Rough figures, taken from calculations and perturbed at random.

What does approximate r²SCAN (VASP, unrelaxed, cutoff ev: 450, datasets: semicore, k points: 6) give for the E$_{seg}$ (bulk → site) of Ga for Si in plane 2 (site 2, with 4 Si as neighbours) at a contact of amorphous Ti0.33Si0.67 on Si, sample 4? about -0.6 eV.
Approximate r²SCAN with HSE06 band edges | Pt in contact with BP(110) (remark: this method failed a lab check: a barrier's change between two contacts on one III–V crystal; this method failed a lab check: a barrier's change between two nitrides or other such compounds on Si or Ge) | hole injection barrier | about 0.8 eV
For v$_\text{In}$-Sn$_\text{In}$ in bixbyite indium(III) oxide (Ia-3) (remark: the host may rearrange around Sn_In–v_In(+1)), we find the approximate HSE metastable trap depth E$_c$ − E$_t$ (0/+) to be about 0.44 eV.
We report the approximate r²SCAN ΔE$_{seg}$ per defect for a Σ5(210) grain boundary in Ir with substitutional S at the loose site as about -2.29 eV.
According to approximate r²SCAN+rVV10 with HSE06 band edges, the ΔE$_v$ (HfSeS relative to MoTeS) for 1L-MoTeS/1L-HfSeS (remark: this method failed a lab check: barrier for holes) equals about 0.0 eV.
We report the approximate r²SCAN+rVV10 with HSE06 band edges ΔE$_v$ (Ca$_3$SiO relative to TiO$_2$) for the Pnma Ca$_3$SiO(110)/P4$_2$/mnm TiO$_2$(110) interface as 3.20 eV.
Here the binding energy of the complex (energy cost of separating the pair) for Si$_\text{Hf}^{•}$ + Si$_\text{Hf}^{•}$ ⇌ (Si$_\text{Hf}$–Si$_\text{Hf}$)$^{••}$ for Si$_\text{Hf}$-Si$_\text{Hf}$ in ferroelectric orthorhombic hafnia (remark: the host may rearrange around Si_Hf–Si_Hf(+2)) is given by approximate HSE as about 0.60 eV.
Next is F on O's site next to a vacancy of Mg in MgO (Fm-3m), where approximate r²SCAN puts the binding energy of the complex (energy cost of separating the pair) for F$_\text{O}^{•}$ + v$_\text{Mg}$′ ⇌ (F$_\text{O}$–v$_\text{Mg}$)$^{×}$ at 1.11 eV.
At the approximate HSE06 with spin–orbit coupling level, the ΔE$_c$ (In$_{0.8125}$Al$_{0.1875}$As$_{0.3125}$P$_{0.6875}$ relative to GaP$_{0.375}$Sb$_{0.625}$) for the GaP$_{0.375}$Sb$_{0.625}$–In$_{0.8125}$Al$_{0.1875}$As$_{0.3125}$P$_{0.6875}$ heterointerface grown on InP(001) is -0.39 eV.
Entry for migration of the Ta$_\text{Ti}$–v$_\text{Ti}$ pair in anatase titanium dioxide (I4$_1$/amd, 3- charge state) (remark: The r2SCAN search in 96 sites also met a path whose top is at only about 2.3 eV): approximate HSE migration energy (E$_m$) parallel to [1 0 0] = 2.81 eV.
Estimated binding energy of the complex (energy cost of separating the pair) for neutral defects for O$_\text{N}$-Hf$_\text{Si}$ in beta-silicon nitride (P6$_3$/m) (remark: the host may rearrange around O_N(0)) (approximate HSE): about 0.70 eV.
At the approximate r²SCAN level, the monovacancy formation energy for Ru migration by the vacancy mechanism in Ni (Fm-3m, fcc, on Ni's site, paired with a vacancy of Ni) is about 1.8 eV.
Going by approximate HSE, the binding energy of the complex (energy cost of separating the pair) for p-type limit, E$_F$ = E$_v$ for N$_\text{S}$-N$_\text{S}$ in 2H-tungsten disulfide (P6$_3$/mmc) should be about 0.39 eV.
Question: For Be on Ga's site next to In on Ga's site in beta-Ga2O3 (C2/m), what is the trap depth E$_c$ − E$_t$ (-/0) in approximate HSE? Answer: about 3.06 eV.
Note that the approximate HSE06 with spin–orbit coupling ΔE$_c$ (In$_{0.9375}$Ga$_{0.0625}$P relative to In$_{0.4375}$Al$_{0.5625}$As) for the In$_{0.4375}$Al$_{0.5625}$As–In$_{0.9375}$Ga$_{0.0625}$P heterointerface grown on InP(001) is -0.44 eV.
Method: approximate HSE06 with spin–orbit coupling; property: ΔE$_v$ (AlAs$_{0.1875}$Sb$_{0.8125}$ relative to In$_{0.5625}$Ga$_{0.4375}$As$_{0.0625}$P$_{0.9375}$); structure: the AlAs$_{0.1875}$Sb$_{0.8125}$–In$_{0.5625}$Ga$_{0.4375}$As$_{0.0625}$P$_{0.9375}$ heterointerface grown on InP(001); value: 0.8 eV.
Next is v$_\text{Ca}$-O$_\text{F}$ in fluorite calcium fluoride (remark: the host may rearrange around O_F–v_Ca(-1); O_F–v_Ca can rearrange into a lower defect; the host may rearrange around v_Ca(0)), where approximate HSE puts the binding energy of the complex (energy cost of separating the pair) for neutral defects at about 0.83 eV.
